Crystal	Method	Remark	Hole barrier from the first layer into the second [eV]
HgₓMg₁₋ₓS (x = 0.5)/ZnₓCd₁₋ₓS (x = 0.5625) interface grown on Hg₀.₃₇₅Zn₀.₆₂₅Se(001)	ML-HSE06+SOC	this method failed a lab check	-0.14
InₓAl₁₋ₓAs (x = 0.75)/In₀.₀₆₂₅Al₀.₂₅Ga₀.₆₈₇₅As₀.₅P₀.₅ interface grown on In₀.₈₁₂₅Ga₀.₁₈₇₅P(001)	ML-HSE06+SOC	this method failed a lab check	0.17
Ge/Si0.03125Sn0.96875 on Si0.5Ge0.5(001)	ML-HSE06+SOC	this method failed a lab check	-0.32
Al0.9375Ga0.0625As0.5625P0.4375/Al0.875Ga0.125As on GaAs(110)	ML-HSE06+SOC	this method failed a lab check	-0.19